A fitted model's guesses for possibly hypothetical materials

Calculations on NbRh₃(110)/CaNb₂O₄(010) with ML-r2SCAN+rVV10 with HSE06 band edges (remark: this method failed a lab check) yield an electron barrier height of 1.90 eV.
Calculations on amorphous B54Mg46 oxynitride with 36% N with ML-r2SCAN+rVV10 (remark: a learned potential made the glass) yield a formation energy E_f of -2.08 eV per atom.
Calculations on LiCl·H₂O (Cmcm) with ML-r2SCAN yield an effective mass (holes) of 2.03 m0.
Calculations on the a-CaO–3C-SiC interface with ML-r2SCAN with hybrid band edges (remark: a learned potential made the glass; this method failed a lab check) yield an electron barrier height of 2.07 eV.
With ML-r2SCAN+rVV10, we obtain for the hexagonal GaN(101̄0)/Zr₂Se(100) interface (remark: this method failed a lab check) an ideal work of separation of 2.20 J m⁻².
With ML-r2SCAN, we obtain for Ag2 Hg1 Sb4 Se12 Tl2 Zn3 (101̄) (C2) a VBM depth below vacuum of 5.31 eV.
Calculations on C on O's site in Cs3IO5 (Cmcm) with ML-HSE06 (remark: further charges may be stable) yield a (0/-1) thermodynamic transition level above the valence band edge of 3.42 eV.
With ML-HSE06, we obtain for GeSiTeSe glass (atomic ratio Ge:Si:Te:Se = 23:6:46:25) (remark: a learned potential made the glass) an estimated electronic band gap ignoring tail states of 1.55 eV.
With ML-HSE06 + SOC, we obtain for the junction between In₀.₅₆₂₅Ga₀.₄₃₇₅As₀.₀₆₂₅P₀.₉₃₇₅ and GaAsSb (12.5% Sb) grown on GaAs₀.₁₈₇₅P₀.₈₁₂₅(001) (remark: this method failed a lab check) a band offset VBM(In₀.₅₆₂₅Ga₀.₄₃₇₅As₀.₀₆₂₅P₀.₉₃₇₅) − VBM(GaAs₀.₈₇₅Sb₀.₁₂₅) of -0.65 eV.
Calculations on Mn dissolved in Al at 500 K with ML-r2SCAN yield a ΔG_seg (bulk → GB) of -0.10 eV.
Calculations on Br1 F7 Sr2 Zn2 (012) (P2₁/m) with ML-r2SCAN yield a VBM depth below vacuum of 6.82 eV.
With ML-r2SCAN+rVV10 with HSE06 band edges, we obtain for the LiBr(100)/GdGaO₃(100) heterojunction (remark: 4f levels left out) a band offset VBM(LiBr) − VBM(GdGaO₃) of 0.91 eV.
Calculations on a CuSe₂/ZnS(001) Schottky contact with ML-r2SCAN yield an interfacial energy γ of 0.60 J m⁻².
With an ML model of a dielectric-dependent hybrid + SOC, we obtain for the junction between β-(Al₀.₇₅Ga₀.₂₅)₂O₃ and β-(Al₀.₇₅In₀.₂₅)₂O₃ grown on β-AlIn₀.₂₅Ga₀.₇₅O₃(001) (remark: this method failed a lab check) a band offset CBM(β-Al₁.₅In₀.₅O₃) − CBM(β-Al₁.₅Ga₀.₅O₃) of -0.49 eV.
Calculations on Au1 Ni2 Pt1 (P4/mmm) with ML-r2SCAN yield an estimated band gap of 0.00 eV.
Calculations on Mg23 S32 Sn1 Zn8 (P4̄2m) with ML-r2SCAN+rVV10 yield a direction-averaged coefficient of linear thermal expansion (CLTE) at room temperature of 5.2 ppm/K.